Output of a DFT surrogate for possibly hypothetical materials (not simulated directly).

barium lead selenide BaPb15Se16 (No. 229), neutral Pb vacancy, μ_Pb at the Pb-rich limit
functional: ML-r2SCAN+rVV10
E_f: 1.7 eV